Approximate values from a learned model for real and hypothetical materials

Calculations on ML SnSe₂ in contact with Ag(100) with ML-r²SCAN+rVV10 yield a work of separation without relaxation of 1.10 J/m2. With ML-r²SCAN+rVV10 with HSE06 band edges, we obtain for Pm-3m FeCo(110) on Pnnm RuAs2(101) (remark: this method failed a lab check) a Schottky barrier height for electrons of 0.44 eV.